Estimated by a model fitted to DFT

{"compound": "YGa2 (11-20) (P6/mmm) on a Pt (111) (Fm-3m) substrate", "method": "surrogate r2SCAN+rVV10", "work of separation [J/m²]": 4.2}
{"compound": "Ir4Si5 (10-1) (P2_1/m) on a TiAl (101) (P4/mmm) substrate", "method": "surrogate r2SCAN+rVV10", "work of separation [J/m²]": 3.6}
{"compound": "TiAl3 (001) (I4/mmm) on an Ag2SO4 (111) (Fddd) substrate", "method": "surrogate r2SCAN+rVV10", "remark": "this method failed a lab check: work of separation", "work of separation [J/m²]": 2.1}
{"compound": "FePt (101) (P4/mmm) on a SrCu2O2 (100) (I4_1/amd) substrate", "method": "surrogate r2SCAN+rVV10", "remark": "this method failed a lab check: work of separation", "work of separation [J/m²]": 1.4}
{"compound": "GaAs (110) (F-43m) on a BiNbO4 (010) (Pnna) substrate", "method": "surrogate r2SCAN+rVV10", "work of separation [J/m²]": 0.4}
{"compound": "P63/mmc Tc(0001) on P6/mmm VB2(10-11)", "method": "surrogate r2SCAN+rVV10", "work of separation [J/m²]": 4.4}
{"compound": "CuAu (101) in contact with sinoite-structured Si2N2O (010)", "method": "surrogate r2SCAN+rVV10", "remark": "this method failed its lab check", "work of separation [J/m²]": 1.4}
{"compound": "Pt3Si (10-1) (C2/m) on a CoGe2 (201) (Cmce) substrate", "method": "surrogate r2SCAN+rVV10", "work of separation [J/m²]": 2.6}
{"compound": "V3Ge (110) (Pm-3n) on a V3Sb (110) (Pm-3n) substrate", "method": "surrogate r2SCAN+rVV10", "work of separation [J/m²]": 6.5}
{"compound": "Sb (0001) in contact with MnP-structured PtSi (111)", "method": "surrogate r2SCAN+rVV10", "remark": "this method has passed no lab check, and failed one on pairs that react", "work of separation [J/m²]": 1}
{"compound": "TaN (10-10) (P-6m2) on a PtTe (0001) (R-3m) substrate", "method": "surrogate r2SCAN+rVV10", "work of separation [J/m²]": 0.6}
{"compound": "Pnma MoGe2(101) on P4/nmm ZrS(001)", "method": "surrogate r2SCAN+rVV10", "work of separation [J/m²]": 1.4}